A fitted model's guesses for possibly hypothetical materials (not simulated directly).

BiGa/a-Al2O3 stack
functional: ML-r2SCAN
remark: a learned potential made the glass; this method failed a lab check
effective work function: 4.17 eV

Mo3Au on amorphous ZrO2
functional: ML-r2SCAN
remark: a learned potential made the glass; this method failed a lab check
effective work function: 4.18 eV

TaTl/a-HfO2 stack
functional: ML-r2SCAN
remark: a learned potential made the glass; this method failed a lab check
effective work function: 3.97 eV

crystalline Mo3WN4/a-Al2O3 stack
functional: ML-r2SCAN
remark: a learned potential made the glass; this method failed a lab check
effective work function: 4.26 eV

NbW on amorphous HfSiO4
functional: ML-r2SCAN
remark: a learned potential made the glass; this method failed a lab check
effective work function: 4.10 eV

Os3Zn/a-SiO2 stack
functional: ML-r2SCAN
remark: a learned potential made the glass; this method failed a lab check
effective work function: 4.14 eV

Nb3Ca/a-HfO2 stack
functional: ML-r2SCAN
remark: a learned potential made the glass; this method failed a lab check
effective work function: 3.26 eV

Ti3Be/a-ZrO2 stack, interfacial oxygen 7 nm⁻²
functional: ML-r2SCAN
remark: a learned potential made the glass; this method failed a lab check
effective work function: 3.69 eV

crystalline AgW/a-Al2O3 stack
functional: ML-r2SCAN
remark: a learned potential made the glass; this method failed a lab check
effective work function: 4.12 eV

crystalline SbTa/a-Al2O3 stack
functional: ML-r2SCAN
remark: a learned potential made the glass; this method failed a lab check
effective work function: 4.61 eV

crystalline Ca3Nb/a-Al2O3 stack
functional: ML-r2SCAN
remark: a learned potential made the glass; this method failed a lab check
effective work function: 3.20 eV

ReSi on amorphous HfO2
functional: ML-r2SCAN
remark: a learned potential made the glass; this method failed a lab check
effective work function: 3.94 eV

Si3Sb on amorphous ZrO2 with 4.5 O/nm² between them
functional: ML-r2SCAN
remark: a learned potential made the glass; this method failed a lab check
effective work function: 3.86 eV

Ca3Pt on amorphous HfSiO4
functional: ML-r2SCAN
remark: a learned potential made the glass; this method failed a lab check
effective work function: 3.68 eV

crystalline Ti3WN4/a-HfO2 stack
functional: ML-r2SCAN
remark: a learned potential made the glass; this method failed a lab check
effective work function: 3.70 eV

BeHf/a-Al2O3 stack, interfacial oxygen 2 nm⁻²
functional: ML-r2SCAN
remark: a learned potential made the glass; this method failed a lab check
effective work function: 3.62 eV

Bi3Mn/a-SiO2 stack
functional: ML-r2SCAN
remark: a learned potential made the glass; this method failed a lab check
effective work function: 4.09 eV

largely disordered Al3Ru/a-ZrO2 stack
functional: ML-r2SCAN
remark: a learned potential made the glass; this method failed a lab check
effective work function: 3.61 eV

AlAu on amorphous ZrO2 with 4.5 O/nm² between them
functional: ML-r2SCAN
remark: a learned potential made the glass; this method failed a lab check
effective work function: 3.85 eV

PtTa/a-ZrO2 stack, interfacial oxygen 4.5 nm⁻²
functional: ML-r2SCAN
remark: a learned potential made the glass; this method failed a lab check
effective work function: 4.33 eV

Nb3Ni on amorphous Al2O3
functional: ML-r2SCAN
remark: a learned potential made the glass; this method failed a lab check
effective work function: 3.93 eV

Ca3Co/a-SiO2 stack
functional: ML-r2SCAN
remark: a learned potential made the glass; this method failed a lab check
effective work function: 2.96 eV

Al3Pb/a-ZrO2 stack
functional: ML-r2SCAN
remark: a learned potential made the glass; this method failed a lab check
effective work function: 3.65 eV

Cd3Pt on amorphous ZrO2 with 2 O/nm² between them
functional: ML-r2SCAN
remark: a learned potential made the glass; this method failed a lab check
effective work function: 4.56 eV